Approximate values: calculated results with some random noise added.

Density functional theory with approximate r²SCAN+rVV10 with HSE06 band edges puts the hole barrier from the lower sheet into the upper for monolayer phosphorene stacked on monolayer PbFI (remark: this method failed a lab check: barrier for holes) at about -1.54 eV.
For a system consisting of monolayer SnSb2Te4 stacked on monolayer tin diselenide (remark: unreliable, as it has next to no gap; this method failed a lab check: barrier for holes), the approximate r²SCAN+rVV10 with HSE06 band edges hole barrier from the lower sheet into the upper is -1.37 eV.
Approximate r²SCAN+rVV10 with HSE06 band edges hole barrier from the lower sheet into the upper for Mo0.25W0.75Se2 on ZrSe2 (remark: this method failed a lab check: barrier for holes): about -0.52 eV.
In approximate r²SCAN+rVV10 with HSE06 band edges, the hole barrier from the lower sheet into the upper associated with monolayer PtTeS stacked on monolayer hafnium disulfide (remark: this method failed a lab check: barrier for holes) is -0.2 eV.
For a system consisting of monolayer hafnium disulfide stacked on monolayer hafnium diselenide (remark: this method failed a lab check: barrier for holes), the approximate r²SCAN+rVV10 with HSE06 band edges hole barrier from the lower sheet into the upper is about 0.97 eV.
The approximate r²SCAN+rVV10 with HSE06 band edges number for the hole barrier from the lower sheet into the upper of monolayer tungsten ditelluride stacked on monolayer WSi2N4 (remark: this method failed a lab check: barrier for holes) is about -1.66 eV.
Checked the approximate r²SCAN+rVV10 with HSE06 band edges hole barrier from the lower sheet into the upper for PbO on ZnPS3 (remark: this method failed a lab check: barrier for holes) and got -1.1 eV.
Result for monolayer CaFI stacked on monolayer gallium(II) sulfide (remark: this method failed a lab check: barrier for holes), approximate r²SCAN+rVV10 with HSE06 band edges level, hole barrier from the lower sheet into the upper: 0.2 eV.
In the case of monolayer magnesium iodide stacked on monolayer CaFI (remark: this method failed a lab check: barrier for holes), the hole barrier from the lower sheet into the upper from approximate r²SCAN+rVV10 with HSE06 band edges is -0.25 eV.
The hole barrier from the lower sheet into the upper obtained with approximate r²SCAN+rVV10 with HSE06 band edges for monolayer WSeTe stacked on monolayer platinum ditelluride (remark: this method failed a lab check: barrier for holes) is about 0.40 eV.
The short answer is that the approximate r²SCAN+rVV10 with HSE06 band edges hole barrier from the lower sheet into the upper for monolayer cadmium chloride stacked on monolayer hafnium disulfide (remark: this method failed a lab check: barrier for holes) is about 2.2 eV.
